Neural-network predictions for materials that may not exist (not calculations):

ML-DFT-r2SCAN run on CsRbBi2O4 (C2) finished: bulk elastic modulus = 20.6 GPa
ML-DFT-r2SCAN run on LaAuO2 (C2/m) finished: bulk elastic modulus = 94 GPa
ML-r²SCAN+rVV10 run on Sc2SbS5 (P-3m1, trigonal) finished: bulk elastic modulus = 38.3 GPa
ML-DFT-r2SCAN run on SrMg8Cd7O16 (P-1) finished: bulk elastic modulus = 148 GPa
ML-DFT-r2SCAN run on La3CuGa3Ge2 (P-62m) finished: bulk elastic modulus = 68 GPa
ML-DFT-r2SCAN run on CsNaTe (P4/nmm, tetragonal) finished: bulk elastic modulus = 15.3 GPa
ML-DFT-r2SCAN run on Lu2Pd2In (P4/mbm, tetragonal) finished: bulk elastic modulus = 101 GPa
ML-r²SCAN+rVV10 run on C20H17N3O3 (P1, triclinic) finished: bulk elastic modulus = 12.8 GPa
ML-DFT-r2SCAN run on Ca3Mg6Al5In (P4/nmm, tetragonal) finished: bulk elastic modulus = 44.7 GPa
ML-r²SCAN+rVV10 run on Ba2CaNpS6 (P21/c) finished: bulk elastic modulus = 52 GPa
ML-DFT-r2SCAN run on Al8Co (P3m1, trigonal) finished: bulk elastic modulus = 99 GPa
ML-DFT-r2SCAN run on SbTi2O4 (C2/m, monoclinic) finished: bulk elastic modulus = 92 GPa
ML-DFT-r2SCAN run on CsLa6Ti4W2O20 (Cmmm, orthorhombic) finished: bulk elastic modulus = 153 GPa
ML-r²SCAN+rVV10 run on Sr2AgAs (Fm-3m, cubic) finished: bulk elastic modulus = 42.8 GPa
ML-r²SCAN+rVV10 run on Ba2ThTiO6 (R-3, rhombohedral) finished: bulk elastic modulus = 143 GPa
ML-DFT-r2SCAN run on BaY7SbAs7Se8 (Pnma, orthorhombic) finished: bulk elastic modulus = 68 GPa